Surrogate-model predictions

Calculations on Fm-3m Co2FeSi(111) on Fm-3m LiF(100) with ML-r2SCAN+rVV10 (remark: this method failed a lab check: work of separation) yield an ideal work of separation (W_sep) of 0.52 J m-2.

Calculations on Au(001) deposited on Ta3N5(110) (pseudobrookite structure) with ML-r2SCAN+rVV10 (remark: this method failed its lab check) yield a separation work of 1.11 J m-2.

With ML-r2SCAN+rVV10, we obtain for cubic Ir(111)/tetragonal Cu2ZnGeS4(103) (remark: this method failed a lab check: work of separation) an ideal work of separation (W_sep) of 2.08 J m-2.

Calculations on I4/mcm Mo5Si3(101) on C2/m As2Te3(100) with ML-r2SCAN+rVV10 (remark: this method failed a lab check: work of separation) yield an ideal work of separation (W_sep) of 2.3 J m-2.